{"formula": "Ge/ZnSe₀.₅₆₂₅S₀.₄₃₇₅, (001) orientation, at the in-plane lattice constant of GaAs", "xc": "ML-HSE06+SOC", "remark": "this method failed a lab check", "hole barrier from the first layer into the second [eV]": 1.65}
{"formula": "AuSn(101̄1) [P6₃/mmc]/RuSb₂(010) [Pnnm]", "xc": "ML-r2SCAN+rVV10 with HSE06 band edges", "remark": "this method failed a lab check", "electron barrier [eV]": -0.11}
{"formula": "C20H17N3O3", "sg": "P21/c", "xc": "ML-r2SCAN+rVV10", "energy of formation [eV per atom]": -0.12}
{"formula": "Zr₃Rh₂", "sg": "#123", "xc": "ML-r2SCAN", "mean linear thermal expansion at 300 K [ppm/K]": 8.8}
{"formula": "Te₅O₄F₂₂", "sg": "#88", "case": "(112) surface plane, from the bulk band edges", "xc": "ML-r2SCAN+rVV10", "ionization potential [eV]": 10.32}
{"formula": "indium(III) molybdate", "sg": "#146", "xc": "ML-r2SCAN", "static permittivity": 6.42}
{"formula": "CoBiF₆", "sg": "#28", "xc": "ML-r2SCAN+U", "remark": "without LO-TO splitting", "top optical phonon [cm⁻¹]": 583}
{"formula": "K2S2O8", "sg": "P-1", "case": "(-211) surface, from the bulk band edges", "xc": "ML-HSE06", "ionization potential [eV]": 8.41}
{"formula": "Co₄Ge₃Te₅", "sg": "#4", "xc": "ML-r2SCAN", "energy of formation [eV per atom]": -0.11}
{"formula": "Lu₂MoO₆", "sg": "#127", "xc": "ML-HSE06", "electronic permittivity": 4.45}
{"formula": "YbSc₁₆Si₂Te₇", "sg": "#6", "case": "(100) surface plane", "xc": "ML-r2SCAN+rVV10", "surface energy [J/m²]": 0.97}
{"formula": "Al₃SiZrN₃", "sg": "#6", "case": "(100) surface plane", "xc": "ML-r2SCAN", "surface energy [J/m²]": 1.40}
{"formula": "NbW", "sg": "#227", "case": "(331) surface plane", "xc": "ML-PBEsol", "work function [eV]": 4.20}
{"formula": "LaInO₃/PbTi₀.₇₅Hf₀.₂₅O₃, (001) orientation, at the in-plane lattice constant of BaSnO₃", "xc": "an ML model of a dielectric-dependent hybrid+SOC", "remark": "this method failed a lab check", "hole barrier from the first layer into the second [eV]": -0.79}
{"formula": "In₃Sn₂", "sg": "#71", "xc": "ML-r2SCAN", "predicted band gap [eV]": 0.00}
{"formula": "amorphous Se-Te-Ge (17 at.% Te and 3 at.% Ge, balance Se)", "xc": "ML-r2SCAN+rVV10", "remark": "a learned potential made the glass", "formation energy [eV/atom]": 0.07}
{"formula": "amorphous Mg₂₈.₄Si₁₆.₈Sr₁.₄O₃₃.₇N₁₉.₈", "xc": "ML-r2SCAN", "remark": "a learned potential made the glass", "predicted gap with tail states [eV]": 2.91}
{"formula": "Fe10O11F9", "sg": "P4", "xc": "ML-r2SCAN+U+rVV10 and HSE06", "electronic permittivity": 4.52}
{"formula": "Hf2PtGe5", "sg": "C2/m", "xc": "ML-r2SCAN", "resistivity at 300 K [μΩ cm]": 47}
{"formula": "amorphous Se-Si-Te (13 at.% Si and 5 at.% Te, balance Se)", "xc": "an ML model of a learned potential", "density [g/cm³]": 3.82}
{"formula": "TlBiS₂(011̄2) [R3̄m]/La(0001) [P6₃/mmc] stack", "xc": "ML-r2SCAN+rVV10", "remark": "this method failed a lab check", "work of separation [J/m²]": 2.50}
{"formula": "LaMgInSnN₄", "sg": "#2", "case": "migration of the N vacancy, ion charge: -3, path: the easiest", "xc": "ML-r2SCAN on a learned potential's paths", "migration barrier [eV]": 1.16}
{"formula": "Ag₂GaFeSe₂S₂", "sg": "#5", "xc": "ML-r2SCAN", "mean lattice thermal conductivity with one isotope of each element at 300 K by the Boltzmann equation in r2SCAN [W/(m K)]": 0.62}
{"formula": "Pu2RuAl", "sg": "P4/mmm", "case": "(110) surface", "xc": "ML-r2SCAN", "surface energy [J/m²]": 1.18}
{"formula": "1L arsenene in contact with Ir(100)", "xc": "ML-r2SCAN+rVV10", "unrelaxed work of separation [J/m²]": 2.55}
{"formula": "KNa2YSi6O15", "sg": "Imma", "case": "Mg on Na's site, in the growth that favours it most", "xc": "ML-r2SCAN with HSE06 band edges", "remark": "further charges may be stable", "formation energy with Fermi level in mid gap [eV]": -0.59}
{"formula": "MnFe₅", "sg": "#10", "case": "(111) surface plane", "xc": "ML-r2SCAN", "work function [eV]": 4.16}
{"formula": "Ga₃As₂", "sg": "#123", "xc": "ML-r2SCAN", "shear modulus [GPa]": 28.1}
{"formula": "HfS₂(0001) [P3̄m1] deposited on InPS₄(100) [I4̄]", "xc": "ML-r2SCAN+rVV10 with HSE06 band edges", "valence offset (film less substrate) [eV]": 0.64}
{"formula": "Os(0001) on TiO2(110) (rutile structure)", "xc": "ML-r2SCAN+rVV10", "remark": "this method failed a lab check", "work of separation [J/m²]": 1.33}
{"formula": "1L PbI₂ in contact with NbC(100)", "xc": "ML-r2SCAN+rVV10 with HSE06 band edges", "remark": "this method failed a lab check", "electron barrier [eV]": -0.47}
{"formula": "1L BiOBr in contact with Td-WTe₂", "xc": "ML-r2SCAN+rVV10", "unrelaxed work of separation [J/m²]": 0.21}